Surrogate-model predictions.

film of BaS$_{3}$(001) [P$\bar{4}$2$_{1}$m] on AgScSe$_{2}$(10$\bar{1}$0) [P$\bar{3}$m1] | ML-r²SCAN+rVV10 with HSE06 band edges | VBO (film relative to the substrate): -1.13 eV
P-3m1 MgCl2(0001) on R-3m RbHoSe2(10-14) | ML-r²SCAN+rVV10 with HSE06 band edges (remark: 4f levels left out) | VBO (film relative to the substrate): -4.32 eV
film of HfS$_{2}$(0001) [P$\bar{3}$m1] on SiO$_{2}$(10$\bar{1}$1) [P3$_{2}$21], coincidence cell 2 | ML-r²SCAN+rVV10 with HSE06 band edges | VBO (film relative to the substrate): 3.25 eV
film of ThCl$_{4}$(101) [I4$_{1}$/amd] on TlBr(110) [Pm$\bar{3}$m] | ML-r²SCAN+rVV10 with HSE06 band edges | VBO (film relative to the substrate): -2.06 eV
film of KLuS$_{2}$(10$\bar{1}$4) [R$\bar{3}$m] on Mg$_{3}$As$_{6}$O$_{11}$(11$\bar{2}$0) [P$\bar{3}$m1] | ML-r²SCAN+rVV10 with HSE06 band edges | VBO (film relative to the substrate): 0.90 eV
film of NaN$_{3}$(11$\bar{2}$0) [R$\bar{3}$m] on Bi$_{2}$GeTe$_{4}$(0001) [R$\bar{3}$m] | ML-r²SCAN+rVV10 with HSE06 band edges | VBO (film relative to the substrate): -0.82 eV
film of GaSb(110) [F$\bar{4}$3m] on Ca$_{4}$P$_{2}$O(001) [I4/mmm] | ML-r²SCAN+rVV10 with HSE06 band edges | VBO (film relative to the substrate): 0.96 eV
film of Cu$_{2}$CdSiTe$_{4}$(110) [I$\bar{4}$2m] on Li$_{3}$TaO$_{4}$(001) [C2/c] | ML-r²SCAN+rVV10 with HSE06 band edges | VBO (film relative to the substrate): 3.27 eV
film of RbDyO$_{2}$(10$\bar{1}$4) [R$\bar{3}$m] on MoSe$_{2}$(0001) [P6$_{3}$/mmc], coincidence cell 2 | ML-r²SCAN+rVV10 with HSE06 band edges (remark: 4f levels left out) | VBO (film relative to the substrate): -0.09 eV
Pa-3 MgTe2(100) on Fm-3m HoN(100), fit 2 | ML-r²SCAN+rVV10 with HSE06 band edges (remark: 4f levels left out) | VBO (film relative to the substrate): -0.68 eV
film of CaS(100) [Fm$\bar{3}$m] on ThOSe(001) [P4/nmm] | ML-r²SCAN+rVV10 with HSE06 band edges | VBO (film relative to the substrate): 0.17 eV
film of KBr(100) [Fm$\bar{3}$m] on PbO(100) [Pbcm] | ML-r²SCAN+rVV10 with HSE06 band edges | VBO (film relative to the substrate): -1.10 eV
Fm-3m NaI(100) on F-43m GaAs(110) | ML-r²SCAN+rVV10 with HSE06 band edges | VBO (film relative to the substrate): -1.42 eV
film of CsAgO(110) [I4/m] on Pb$_{2}$ZrTiO$_{6}$(110) [I4mm] [perovskite (100)] | ML-r²SCAN+rVV10 with HSE06 band edges | VBO (film relative to the substrate): -0.46 eV
F-43m TiNiSn(110) on I-42d CuGaS2(110) | ML-r²SCAN+rVV10 with HSE06 band edges | VBO (film relative to the substrate): 0.58 eV
film of CsCl(110) [Pm$\bar{3}$m] on SiO$_{2}$(10$\bar{1}$0) [P3$_{2}$21] | ML-r²SCAN+rVV10 with HSE06 band edges | VBO (film relative to the substrate): 1.57 eV
film of NaBr(100) [Fm$\bar{3}$m] on BiOF(001) [P4/nmm] | ML-r²SCAN+rVV10 with HSE06 band edges | VBO (film relative to the substrate): 1.00 eV
Fm-3m Rb2S(111) on F-43m AlP(110) | ML-r²SCAN+rVV10 with HSE06 band edges | VBO (film relative to the substrate): 1.54 eV
film of La$_{2}$SiO$_{5}$(100) [P2$_{1}$/c] on GaSe(0001) [P$\bar{6}$m2], coincidence cell 2 | ML-r²SCAN+rVV10 with HSE06 band edges | VBO (film relative to the substrate): -0.75 eV
film of RbHgF$_{3}$(110) [Pm$\bar{3}$m] on Y$_{6}$WO$_{12}$(01$\bar{1}$2) [R$\bar{3}$] | ML-r²SCAN+rVV10 with HSE06 band edges | VBO (film relative to the substrate): -0.07 eV
film of BaTiO$_{3}$(11$\bar{2}$0) [R3m] on ZnAl$_{2}$O$_{4}$(110) [Fd$\bar{3}$m] | ML-r²SCAN+rVV10 with HSE06 band edges | VBO (film relative to the substrate): -0.04 eV
Cmce P(010) on R-3c AlF3(01-12) | ML-r²SCAN+rVV10 with HSE06 band edges | VBO (film relative to the substrate): 7.04 eV
film of CaGe$_{2}$O$_{5}$(010) [P$\bar{1}$] on CuGaSe$_{2}$(110) [I$\bar{4}$2d], coincidence cell 2 | ML-r²SCAN+rVV10 with HSE06 band edges | VBO (film relative to the substrate): -3.40 eV
film of LuNbO$_{4}$(010) [C2/c] on HfO$_{2}$(010) [Pbca] | ML-r²SCAN+rVV10 with HSE06 band edges | VBO (film relative to the substrate): -0.21 eV
Ia-3 In2O3(100) on C2/c Li3TaO4(001) | ML-r²SCAN+rVV10 with HSE06 band edges | VBO (film relative to the substrate): 0.25 eV
Pbcm CaNb2O4(010) on Pm-3m PbTiO3(110) | ML-r²SCAN+rVV10 with HSE06 band edges | VBO (film relative to the substrate): 2.50 eV
film of KYS$_{2}$(10$\bar{1}$4) [R$\bar{3}$m] on SnSb$_{2}$Te$_{4}$(0001) [R$\bar{3}$m] | ML-r²SCAN+rVV10 with HSE06 band edges | VBO (film relative to the substrate): -0.85 eV
film of NaBr(100) [Fm$\bar{3}$m] on Cs$_{2}$PtC$_{2}$(10$\bar{1}$0) [P$\bar{3}$m1] | ML-r²SCAN+rVV10 with HSE06 band edges | VBO (film relative to the substrate): -4.63 eV
film of AgLaOS(001) [P4/nmm] on BaTiO$_{3}$(100) [P4mm] | ML-r²SCAN+rVV10 with HSE06 band edges | VBO (film relative to the substrate): 1.59 eV
R-3m RbHoSe2(0001) on R-3m KSmS2(0001) | ML-r²SCAN+rVV10 with HSE06 band edges (remark: 4f levels left out) | VBO (film relative to the substrate): 0.67 eV
Fm-3m ZrO2(110) on P4/nmm BiOCl(001) | ML-r²SCAN+rVV10 with HSE06 band edges | VBO (film relative to the substrate): 2.03 eV
P42/mnm GeO2(110) on P-6m2 GaSe(0001) | ML-r²SCAN+rVV10 with HSE06 band edges | VBO (film relative to the substrate): -3.65 eV